Surrogate-model predictions

Crystal, Theory, Remark, Ideal work of separation (W_sep) [J/m2]
P42/mnm CrO2(101) on Fm-3m VH2(111), ML-predicted r2SCAN+rVV10, -, 2.4
Pm-3m ScPd3(100) covered by P6/mmm NbAu2(10-10), ML-predicted r2SCAN+rVV10, -, 4.62
P4/mmm CuAu(101) on I4/mmm ZrAl3(001), ML-predicted r2SCAN+rVV10, -, 2.98
R32 Ni3S2(10-11) on R-3m AgInO2(01-12), ML-predicted r2SCAN+rVV10, this method failed a lab check: work of separation, 0.95
Cmc2_1 K2Se3(110) covered by Pnma TiSi(001), ML-predicted r2SCAN+rVV10, this method failed a lab check: work of separation, 1.39
Fm-3m BaO(100) covered by P4_2/n Zr3Si(100), ML-predicted r2SCAN+rVV10, this method failed a lab check: work of separation, 1.74
Fm-3m YB12(110) on P63/mmc TiSe(10-10), ML-predicted r2SCAN+rVV10, -, 2.26
P6_3/mmc Tl(10-11) covered by Fd-3m TiW(110) [bcc (110)], ML-predicted r2SCAN+rVV10, -, 1.96